Machine-learning estimates, not calculations

When the LuMg (100)/Ca4Bi2O (001) interface is calculated with ML-r2SCAN+rVV10 (remark: this method failed a lab check: work of separation), the work of separation is 1 J m⁻².
We ran ML-r2SCAN+rVV10 on Im-3m Cs(110) on P6/mmm YB2(10-11) and found that its work of separation is 0.68 J m⁻².
When the VN (100)/V (110) interface is calculated with ML-r2SCAN+rVV10, the work of separation is 4.39 J m⁻².
When the V3B4 (001)/Ni3Sn4 (001) interface is calculated with ML-r2SCAN+rVV10, the work of separation is 3.21 J m⁻².
When the Pt (111)/HfIr3 (100) interface is calculated with ML-r2SCAN+rVV10, the work of separation is 5.62 J m⁻².
We ran ML-r2SCAN+rVV10 on the CoSn2 (110)/CoSn (0001) interface and found that its work of separation is 3.34 J m⁻².
When the YNiSb (110)/MgF2 (110) interface is calculated with ML-r2SCAN+rVV10, the work of separation is 1.19 J m⁻².
We ran ML-r2SCAN+rVV10 on the YSi (010)/BaMg2Bi2 (0001) interface (remark: this method failed a lab check: work of separation) and found that its work of separation is 1.4 J m⁻².
When Pm-3m FeRh(110) on Fm-3m Rb2Se(110) is calculated with ML-r2SCAN+rVV10 (remark: this method failed a lab check: work of separation), the work of separation is 0.88 J m⁻².
When the Mo2C (101)/Rb2PtCl6 (111) interface is calculated with ML-r2SCAN+rVV10 (remark: this method failed a lab check: work of separation), the work of separation is 1.44 J m⁻².
When P-3m1 Co2AlSi2(11-20) on Pbcn AlTaO4(010) is calculated with ML-r2SCAN+rVV10 (remark: this method failed a lab check: work of separation), the work of separation is 1.28 J m⁻².
We ran ML-r2SCAN+rVV10 on P63/mmc Mg(10-11) on Fdd2 Y3Ge5(010) and found that its work of separation is 1.43 J m⁻².
We ran ML-r2SCAN+rVV10 on the BiCuS2 (001)/Ba2BiSbO6 (01-12) interface and found that its work of separation is 0.85 J m⁻².
We ran ML-r2SCAN+rVV10 on the ScPt (110)/ZrMo2 (111) interface and found that its work of separation is 3.68 J m⁻².
When the Au (111)/FeAs2 (001) interface is calculated with ML-r2SCAN+rVV10 (remark: this method failed a lab check: work of separation), the work of separation is 2.09 J m⁻².
When the Li2Se (111)/YOF (0001) interface is calculated with ML-r2SCAN+rVV10, the work of separation is 0.31 J m⁻².
We ran ML-r2SCAN+rVV10 on the Cu6Sn5 (110)/RuAl (100) interface and found that its work of separation is 4.24 J m⁻².
We ran ML-r2SCAN+rVV10 on Fm-3m Pb(100) on P63/mmc C(0001) and found that its work of separation is 0.37 J m⁻².
We ran ML-r2SCAN+rVV10 on the ferroelectric orthorhombic HfO2 (210)/Ca2SiO4 (010) interface and found that its work of separation is 2.51 J m⁻².
When the Pt (100)/ZnGa2S4 (100) interface is calculated with ML-r2SCAN+rVV10 (remark: this method failed a lab check: work of separation), the work of separation is 1.93 J m⁻².
When the FeSi (100)/ZnSe2 (100) interface is calculated with ML-r2SCAN+rVV10, the work of separation is 1.91 J m⁻².